rhombohedral B(11-20)/α-W(111) junction; ML-r2SCAN+rVV10 (remark: this method failed a lab check); work of separation 4.82 J m⁻²
hexagonal Ru(0001)/rhombohedral GeTe(11-20) junction; ML-r2SCAN+rVV10 (remark: this method failed a lab check); work of separation 2.61 J m⁻²
hexagonal Be(0001)/orthorhombic PtGeSe(010) junction; ML-r2SCAN+rVV10 (remark: this method failed a lab check); work of separation 1.40 J m⁻²
hexagonal SrP(10-10)/rhombohedral Al2O3(01-12) junction; ML-r2SCAN+rVV10 (remark: this method failed a lab check); work of separation 1.23 J m⁻²
F-43m SiC(111)B on Fm-3m Na2Te(111); ML-r2SCAN+rVV10 (remark: this method failed a lab check); work of separation 1.14 J m⁻²
cubic V3Si(100)/tetragonal AgLaOS(102) junction; ML-r2SCAN+rVV10 (remark: this method failed a lab check); work of separation 2.35 J m⁻²
Fm-3m ScS(100) on Fd-3m YPt2(110); ML-r2SCAN+rVV10 (remark: this method failed a lab check); work of separation 1.97 J m⁻²
inverse perovskite Ti3InN(100)/rhombohedral KPrS2(10-14) junction; ML-r2SCAN+rVV10 (remark: this method failed a lab check); work of separation 1.29 J m⁻²
monoclinic Nb2Se(100)/orthorhombic AlInN2(100) [wurtzite (11-20)] junction; ML-r2SCAN+rVV10 (remark: this method failed a lab check); work of separation 1.79 J m⁻²
F-43m ZnSe(110) on I-42d CaGeN2(100); ML-r2SCAN+rVV10 (remark: this method failed a lab check); work of separation 1.27 J m⁻²
TiSi2(010) (Fddd)/tetragonal CuGaTe2(103) junction; ML-r2SCAN+rVV10 (remark: this method failed a lab check); work of separation 1.47 J m⁻²
cubic ZnSe(110)/MgIn2Te4(100) (I-4) junction; ML-r2SCAN+rVV10 (remark: this method failed a lab check); work of separation 0.16 J m⁻²